Surrogate-model predictions

1. corundum (Al2O3), C on Al's site next to Sr on Al's site: ML-predicted HSE06 pair binding energy at total charge 0 1.3 eV
2. zircon, ZrSiO4, F on O's site next to S on O's site: ML-HSE06 charge-conserving binding energy for F_O(+1) + S_O(+2) → F_O–S_O(+3) -0.27 eV
3. CdTe, substitutional Si on the Cd sublattice diffusing with a Cd vacancy [0], zinc-blende: estimated HSE06 kinetic barrier to long-range diffusion 2.08 eV
4. HfZrO4 [Pc], complex of an In_Zr substitution and Sr at a Hf site, an ordered alloy: surrogate HSE06 (remark: shallow levels aren't counted) +2/+1 ionization level above the VBM 0.39 eV
5. 4H-SiC [P63mc], first-neighbour pair formed by the O-on-C substitution and an interstitial Cu atom: ML-estimated HSE06 E_B (neutral) 1.71 eV
6. baddeleyite (ZrO2), P_O substitutional defect with the Be_Zr substitutional defect as its nearest neighbour: surrogate HSE06 energy gain upon Be_Zr(-2) + P_O(+3) → Be_Zr–P_O(+1) 3.89 eV
7. monoclinic HfO2, As at a site normally held by O and one Y atom in place of a host Hf atom on neighbouring sites: estimated HSE06 fixed-charge binding energy (q = -2) -0.21 eV
8. In2O3, P atom at an interstitial site in charge state +1, bixbyite: surrogate HSE06 migration barrier 1.54 eV
9. alpha-GaN, substitutional Zn on the Ga site as a nearest neighbour of Cd occupying one Ga site: estimated HSE06 (remark: shallow levels aren't counted) transition level below conduction band (-1/-2) 1.97 eV
10. C [Fd-3m], extra Cl atom between lattice sites next to the H_i defect: surrogate HSE06 (remark: shallow levels aren't counted) ε(0/-1) − E_V 5.04 eV
11. ZB InP, Sr in place of one In atom beside Ga at an In site: ML-HSE06 (remark: shallow levels aren't counted) +1/-1 charge-state transition energy above the VBM 0.12 eV
12. alpha-quartz SiO2 [P3221], Sn-on-Si substitution with a single I atom replacing O as its nearest neighbour: ML-HSE06 binding energy of the pair in charge state -1 1.55 eV
13. GaP [F-43m], beryllium hopping via vacancies, zinc-blende, on Ga's site, paired with a vacancy of Ga, charge -4: surrogate r2SCAN migration energy 2.08 eV
14. wurtzite BeO [P63mc], complex of As substituting for Be and an interstitial K atom at nearest-neighbour separation: estimated HSE06 (remark: shallow levels aren't counted) transition level above valence band (+4/+3) 1.75 eV
15. SiGe, ordered as zinc blende (the real alloy is random), I_Ge substitution next to an In_Si substitution: ML-estimated HSE06 binding energy (attraction positive) for I_Ge(+3) + In_Si(-1) → I_Ge–In_Si(+2) 1.32 eV
16. fluorite CaF2, N on the F site paired with a F vacancy, q = -1: ML-estimated r2SCAN rate-limiting migration barrier 1.43 eV